Estimated by a model fitted to DFT

At the ML-estimated HSE06 level, the C_O–N_i center in baddeleyite (ZrO2) (remark: shallow levels aren't counted) shows a transition level above valence band (+5/+3) of 2.13 eV.
At the ML-estimated HSE06 level, the Ba_Zn–O_Zn center in ZnO (remark: shallow levels aren't counted) shows a transition level above valence band (-1/-2) of 2.45 eV.